Machine-learning estimates (not simulated directly):

When Ba<sub>3</sub>TeO<sub>6</sub> [P2<sub>1</sub>/c, no. 14] is calculated with ML-r2SCAN shifted to the HSE06 gap, the Abbe no. is 43.8.
When Ca<sub>13</sub>Ir<sub>2</sub> [C2/m, no. 12] is calculated with ML-DFT (r2SCAN), the bulk modulus B is 20 GPa.
When YSc<sub>2</sub>Zn<sub>3</sub> [P4/mmm, no. 123] is calculated with ML-DFT (r2SCAN), the T<sub>D</sub> is 355 K.
We ran ML-r2SCAN+rVV10 on Cu<sub>2</sub>SnTe<sub>3</sub>(101) on Nb<sub>2</sub>C(100) and found that its junction contact potential is 1.09 eV.
We ran ML-r2SCAN+rVV10 on VN(100) on Sr<sub>3</sub>Sn<sub>2</sub>Te<sub>7</sub>(100) [Cmcm] and found that its minimum atom–atom distance between film and substrate is 2.79 Å.
We ran ML-DFT (r2SCAN) on CeAu2In4 [Pnma] and found that its solar absorptance at zero transmittance is 36.6 %.
When CsRhTe<sub>2</sub> [R-3m, no. 166] is calculated with ML-DFT (r2SCAN), the energy offset between the first and second valence bands is 0.142 eV.
We ran ML-DFT (r2SCAN) on Yb<sub>2</sub>Ni<sub>7</sub>Ag<sub>2</sub>PtAu<sub>3</sub> [P2<sub>1</sub>/m, no. 11] and found that its resistivity–mean free path product (ρλ) is 16.1 ×10⁻¹⁶ Ω m².